Estimates for ideal, clean interfaces

Task: estimate the surrogate r2SCAN+rVV10 result for the TaC(100) (Fm$\bar{3}$m)/CdTe(100) (F$\bar{4}$3m) interface (remark: this method failed a lab check: work of separation).
Answer: work of separation per unit area 0.88 J m-2

Task: estimate the surrogate r2SCAN+rVV10 result for the ZnCr$_{2}$O$_{4}$(100) (Fd$\bar{3}$m)/LiAlSi(100) (F$\bar{4}$3m) interface.
Answer: work of separation per unit area 3.06 J m-2

Task: estimate the surrogate r2SCAN+rVV10 result for P63/mmc RhTe(10-10) on Pm-3m ZrIr3(100).
Answer: work of separation per unit area 3.13 J m-2

Q: What does surrogate r2SCAN+rVV10 give for the LaRu$_{2}$(110) (Fd$\bar{3}$m)/ScB$_{2}$(10$\bar{1}$1) (P6/mmm) interface?
A: The work of separation per unit area is 3.7 J m-2.